{"formula": "FeAlPd", "sg": "I4mm", "xc": "ML-r2SCAN", "minimum unscreened plasma frequency [eV]": 4.8}